Values estimated by a neural network for known or invented materials:

Formula & Space group & Functional & Colour parameter L* \\
\hline
HfTaSbC & No. 123 & ML-r²SCAN & 76.8 \\